Estimated by a model fitted to DFT

HfO2 (Pca21), As on O's site next to a vacancy of Hf; surrogate HSE06 (remark: shallow levels aren't counted); (−3/−5) level relative to the valence band maximum 3.73 eV
C-type Y2O3, Ni in an interstitial position complexed with a Ba-on-Y substitution; ML-predicted HSE06 (remark: shallow levels aren't counted); (−1/−2) level relative to the valence band maximum 5.63 eV
Si, Co in an interstitial position complexed with substitutional S; ML-HSE06 (remark: shallow levels aren't counted); (+1/0) level relative to the valence band maximum 1.01 eV
Al1 N1, Zn-on-Al substitution complexed with an As-on-Al substitution; ML-estimated HSE06 (remark: shallow levels aren't counted); (+1/−1) level relative to the valence band maximum 3.66 eV
sapphire (Al2O3), Li in an interstitial position complexed with a Hf-on-Al substitution; ML-predicted HSE06 (remark: shallow levels aren't counted); (−1/−2) level relative to the valence band maximum 7.91 eV
3C-SiC (F-43m), Be on C's site next to Ge on Si's site; surrogate HSE06 (remark: shallow levels aren't counted); (+1/0) level relative to the valence band maximum 0.49 eV
bixbyite In2O3 (#206), In self-interstitial complexed with a Fe-on-In substitution; ML-estimated HSE06 (remark: shallow levels aren't counted); (+3/+2) level relative to the valence band maximum 0.6 eV
Ga1 N1, Lu-on-Ga substitution complexed with a Fe-on-Ga substitution; ML-estimated HSE06 (remark: shallow levels aren't counted); (0/−1) level relative to the valence band maximum 2.69 eV
Ga1 In1 O4 Zn1 (#10), O vacancy complexed with a Ti-on-In substitution, an ordered alloy; ML-HSE06 (remark: shallow levels aren't counted); (+3/+1) level relative to the valence band maximum 2.44 eV
monoclinic ZrO2, Co in an interstitial position complexed with a N-on-O substitution; estimated HSE06 (remark: shallow levels aren't counted); (+1/0) level relative to the valence band maximum 3.03 eV
HfSiO4 (I41/amd), Be on Si's site next to Ti on Si's site; ML-HSE06 (remark: shallow levels aren't counted); (+2/+1) level relative to the valence band maximum 0.05 eV
O1 Zn1, Zn self-interstitial complexed with a Ti-on-Zn substitution; estimated HSE06 (remark: shallow levels aren't counted); (+3/+2) level relative to the valence band maximum 1.72 eV
HfZrO4 (Pc), Ti on Zr's site next to Y on Hf's site, an ordered alloy; surrogate HSE06 (remark: shallow levels aren't counted); (−1/−2) level relative to the valence band maximum 3.99 eV
anatase (TiO2), Mn in an interstitial position complexed with an Al-on-Ti substitution; ML-HSE06 (remark: shallow levels aren't counted); (+1/0) level relative to the valence band maximum 3.04 eV
zircon (ZrSiO4), In-on-Si substitution complexed with a Ge-on-Si substitution; surrogate HSE06 (remark: shallow levels aren't counted); (−1/−3) level relative to the valence band maximum 6.05 eV
sphalerite (ZnS), La-on-Zn substitution complexed with a C-on-S substitution; ML-HSE06 (remark: shallow levels aren't counted); (0/−1) level relative to the valence band maximum 1.32 eV
h-BN (P63/mmc), Se on N's site next to interstitial F; estimated HSE06 (remark: shallow levels aren't counted); (+2/0) level relative to the valence band maximum 0.12 eV
diamond-cubic Ge (Fd-3m), Sn on Ge's site next to Zn on Ge's site; ML-predicted HSE06 (remark: shallow levels aren't counted); (−1/−2) level relative to the valence band maximum 0.18 eV
MgO (Fm-3m), F on O's site next to Sr on Mg's site; surrogate HSE06 (remark: shallow levels aren't counted); (0/−1) level relative to the valence band maximum 6.37 eV
rutile GeO2 (#136), Cr in an interstitial position complexed with a Cd-on-Ge substitution; ML-predicted HSE06 (remark: shallow levels aren't counted); (0/−1) level relative to the valence band maximum 3.48 eV
hexagonal La2O3 (#164), C-on-La substitution complexed with a Ba-on-La substitution; ML-HSE06 (remark: shallow levels aren't counted); (+1/0) level relative to the valence band maximum 0.97 eV
β-Ga2O3 (C2/m), Ca on Ga's site next to K on Ga's site; surrogate HSE06 (remark: shallow levels aren't counted); (−2/−3) level relative to the valence band maximum 2.16 eV
α-quartz SiO2, Si vacancy complexed with an As-on-O substitution; estimated HSE06 (remark: shallow levels aren't counted); (+1/0) level relative to the valence band maximum 3.3 eV
wurtzite BeO, N in an interstitial position complexed with a Be vacancy; ML-estimated HSE06 (remark: shallow levels aren't counted); (0/−1) level relative to the valence band maximum 2.63 eV
sinoite (Si2N2O), O-on-Si antisite complexed with an O-on-Si antisite; ML-predicted HSE06 (remark: shallow levels aren't counted); (−2/−4) level relative to the valence band maximum 5.15 eV
C (#227), F in an interstitial position complexed with substitutional Be; surrogate HSE06 (remark: shallow levels aren't counted); (−2/−3) level relative to the valence band maximum 4.47 eV